{"compound": "ZnO(000-1) contacted by ScCo2", "method": "ML-r²SCAN with HSE06 band edges", "remark": "this method failed a lab check", "electron barrier [eV]": -0.1}
{"compound": "amorphous Zr0.6Sc0.4O1.8/GaN insulator-semiconductor interface", "method": "ML-r²SCAN with hybrid band edges", "remark": "a learned potential made the glass; this method failed a lab check", "electron barrier [eV]": 1.5}
{"compound": "Cu(001) on top of BaF2(110) (fluorite type)", "method": "ML-r²SCAN+rVV10", "remark": "this method failed a lab check", "work of separation [J/m²]": 0.4}
{"compound": "Re3Si electrode on amorphous HfO2", "method": "ML-DFT (r2SCAN)", "remark": "a learned potential made the glass", "unrelaxed work of separation [J/m²]": 1.8}
{"compound": "F-43m AlP(110) on Pnnm FeAs2(001)", "method": "ML-r²SCAN+rVV10 with HSE06 band edges", "valence offset (film less substrate) [eV]": -0.6}
{"compound": "Lu3Cu4Te2SCl4", "space_group": "Cmc21", "method": "ML-DFT (r2SCAN)", "shear modulus [GPa]": 18}
{"compound": "Ge1 O5 Sc2", "space_group": "R3", "method": "ML-r²SCANh", "electronic permittivity": 3.6}
{"compound": "GaSb(001) contacted by SrSi", "method": "ML-DFT (r2SCAN)", "interface energy [J/m²]": -0.5}
{"compound": "face-centered cubic Pt(100) on top of monoclinic CaTiSiO5(100)", "method": "ML-r²SCAN+rVV10", "remark": "this method failed a lab check", "work of separation [J/m²]": 1.0}
{"compound": "Mn6Cr9Te16S24", "space_group": "R-3", "method": "ML-DFT (r2SCAN)", "plasma frequency [eV]": 1.2}
{"compound": "InGaP2(001) contacted by PtAl2", "method": "ML-DFT (r2SCAN)", "interface energy [J/m²]": 0.8}
{"compound": "TiSi2(010) [Cmcm] on top of cubic KCl(100)", "method": "ML-r²SCAN+rVV10", "remark": "this method failed a lab check", "work of separation [J/m²]": 0.4}
{"compound": "a-SiAlYON (20.2 at.% Si, 10.5 at.% Al, 9.7 at.% Y, 37.6 at.% O and 22.1 at.% N)", "method": "ML-DFT (r2SCAN)", "remark": "a learned potential made the glass", "predicted gap with tail states [eV]": 3.5}
{"compound": "amorphous Hf60Pd33Y7 oxide", "method": "ML-r²SCAN with HSE06's shift", "remark": "a learned potential made the glass; this method failed a lab check", "predicted Tauc gap [eV]": 3.7}
{"compound": "O2 Ti1", "space_group": "P2_1/c", "system": "substitutional Ho impurity at the Ti site", "method": "ML-r²SCAN with HSE06 band edges", "remark": "further charges may be stable; 4f levels left out", "transition level above valence band (0/-1) [eV]": 0.5}
{"compound": "Co(GeH3)2C2O4", "space_group": "C2/c", "method": "ML-hybrid DFT (HSE06)", "electronic permittivity": 2.9}